{"formula": "La1 Mg2 Sn2 Zn1", "sg": "Pmc21", "xc": "ML-r2SCAN", "plasma frequency ωp [eV]": 2.93}
{"formula": "Cs1 Cu1 Np1 Te3", "sg": "Cmcm", "xc": "ML-r2SCAN", "remark": "without LO-TO splitting", "highest Γ-point phonon frequency [1/cm]": 175}